Output of a DFT surrogate for known or invented materials (not first-principles results).

When tetragonal ZnNiGeO₄ [P4₁22] (at T = 300 K) is calculated with ML-r2SCAN+U, the isochoric heat capacity per unit volume is 3.03 MJ/(m³ K).

When Y6NiRu [Pmc21] is calculated with ML-r2SCAN meta-GGA, the density of states at the Fermi level is 1.00 per eV per atom.

When trigonal CaBr₂·6H₂O [P321] is calculated with ML-r2SCAN+SOC, the electronic band gap at the r2SCAN+SOC level is 4.58 eV.

When orthorhombic CaIn [Fdd2] is calculated with ML-r2SCAN meta-GGA, the product of bulk resistivity and mean free path (ρ_0λ) along the optimal axis is 43.8 ×10⁻¹⁶ Ω m².